Estimates for ideal, clean interfaces

ML-predicted r2SCAN+rVV10 predicts that β-Ta2N (10-10)/monoclinic BiVO4 (010) (remark: this method failed a lab check: work of separation) has a work of separation W_sep of 2.9 J/m². ML-predicted r2SCAN+rVV10 predicts that B32 LiGa (111)/cubic AlP (110) (remark: this method failed a lab check: work of separation) has a work of separation W_sep of 0.88 J/m².